Output of a DFT surrogate for real and hypothetical materials

ML-DFT-r2SCAN predicts that a (31$\bar{1}$)-oriented surface of vanadium iron germanide VFe$_4$Ge [C2/m, no. 12] has an E$_{surf}$ of 2.11 J/m2. ML-DFT-r2SCAN predicts that a (001)-oriented surface of intermetallic Sr$_2$Mg$_3$Ag$_2$ [C2/m, no. 12] has an E$_{surf}$ of 0.64 J/m2. ML-DFT-r2SCAN gives a (102)-oriented surface of intermetallic SrAg$_2$Zn [Pnma, no. 62] an E$_{surf}$ of 0.75 J/m2. ML-DFT-r2SCAN gives a (001)-oriented surface of intermetallic Hf$_2$RuGa$_3$ [Pm, no. 6] an E$_{surf}$ of 1.61 J/m2. ML-DFT-r2SCAN gives the (131) surface of Y2CuV6 [Cmmm] an E$_{surf}$ of 1.66 J/m2. ML-DFT-r2SCAN predicts that a (11$\bar{2}$0)-oriented surface of intermetallic ZrRe$_2$ [R$\bar{3}$m, no. 166] has an E$_{surf}$ of 2.95 J/m2. ML-DFT-r2SCAN gives the (210) surface of Ti3PbN [Pm-3m] an E$_{surf}$ of 1.54 J/m2. ML-r2SCAN+rVV10 gives a (110)-oriented surface of aluminum antimonide AlSb [Cm, no. 8] an E$_{surf}$ of 0.70 J/m2. ML-r2SCAN+U+rVV10 predicts that a (110)-oriented surface of TiO(NO$_3$)$_2$ [Cmc2$_1$, no. 36] has an E$_{surf}$ of 0.19 J/m2. ML-DFT-r2SCAN predicts that the (01-11) surface of Ce2Bi6AsO17 [P-3m1] has an E$_{surf}$ of 0.55 J/m2. ML-DFT-r2SCAN predicts that a (122)-oriented surface of intermetallic PdAu$_3$Zn [P$\bar{1}$, no. 2] has an E$_{surf}$ of 1.00 J/m2. ML-r2SCAN+rVV10 gives a (110)-oriented surface of LaI$_2$Br [I4/m, no. 87] an E$_{surf}$ of 0.16 J/m2. ML-DFT-r2SCAN predicts that a (110)-oriented surface of intermetallic SrCuSn$_3$ [I4mm, no. 107] has an E$_{surf}$ of 0.54 J/m2. ML-r2SCAN+D4 gives a (001)-oriented surface of scandium vanadium oxide ScVO$_4$ [I4$_1$/a, no. 88] an E$_{surf}$ of 0.81 J/m2. ML-DFT-r2SCAN predicts that a (11$\bar{1}$)-oriented surface of Y$_6$PSe$_5$ [C2/m, no. 12] has an E$_{surf}$ of 0.77 J/m2. ML-r2SCAN+rVV10 predicts that the (11-1) surface of KCuS2 [C2/c] has an E$_{surf}$ of 0.29 J/m2. ML-DFT-r2SCAN gives a (110)-oriented surface of Cu$_2$Ga$_2$TeN$_3$ [C2, no. 5] an E$_{surf}$ of 0.75 J/m2. ML-DFT-PBEsol gives a (100)-oriented surface of Pr$_3$Al$_{14}$Si$_6$Ge$_2$ [I2$_1$2$_1$2$_1$, no. 24] an E$_{surf}$ of 0.94 J/m2. ML-r2SCAN+D4 gives the (21-30) surface of Bi6At2ICl3O6 [P-62c] an E$_{surf}$ of 0.41 J/m2. ML-r2SCAN+rVV10 predicts that a (110)-oriented surface of indium niobium sulfide In$_3$NbS$_6$ [I$\bar{4}$m2, no. 119] has an E$_{surf}$ of 0.39 J/m2. ML-DFT-r2SCAN gives a (110)-oriented surface of Al$_3$V$_{13}$Fe$_2$MoW$_3$ [Pm$\bar{3}$m, no. 221] an E$_{surf}$ of 2.84 J/m2. ML-r2SCAN+rVV10 predicts that a (11$\bar{2}$3)-oriented surface of Sn$_2$NbP$_7$F$_{24}$ [R3m, no. 160] has an E$_{surf}$ of 0.11 J/m2. ML-r2SCAN+rVV10 predicts that a (001)-oriented surface of Cd$_2$Ge$_2$AsP$_3$ [C2, no. 5] has an E$_{surf}$ of 0.86 J/m2. ML-DFT-r2SCAN gives a (111)-oriented surface of intermetallic V$_3$W [Pm$\bar{3}$n, no. 223] an E$_{surf}$ of 3.00 J/m2. ML-r2SCAN+rVV10 predicts that a (21$\bar{1}$)-oriented surface of intermetallic RbBi [P2$_1$/c, no. 14] has an E$_{surf}$ of 0.27 J/m2. ML-DFT-r2SCAN predicts that a (01$\bar{1}$)-oriented surface of iron indium silicide Fe$_3$In$_3$Si$_2$ [P$\bar{1}$, no. 2] has an E$_{surf}$ of 0.80 J/m2. ML-DFT-r2SCAN gives the (001) surface of CoSc3Si2 [I-42d] an E$_{surf}$ of 1.37 J/m2. ML-DFT-r2SCAN gives a (010)-oriented surface of MnGeOSe [P2$_1$/c, no. 14] an E$_{surf}$ of 0.29 J/m2. ML-r2SCAN+rVV10 gives a (010)-oriented surface of barium cadmium antimonide Ba$_2$CdSb$_2$ [Cmc2$_1$, no. 36] an E$_{surf}$ of 0.65 J/m2. ML-DFT-r2SCAN gives a (013)-oriented surface of FeCoSb$_2$Pb$_4$ [Pmm2, no. 25] an E$_{surf}$ of 0.42 J/m2. ML-r2SCAN+rVV10 predicts that a (10$\bar{1}$1)-oriented surface of yttrium scandium sulfide Y$_3$ScS$_6$ [R$\bar{3}$, no. 148] has an E$_{surf}$ of 0.88 J/m2. ML-DFT-r2SCAN gives the (001) surface of ZrLa2 [Cmmm] an E$_{surf}$ of 0.86 J/m2.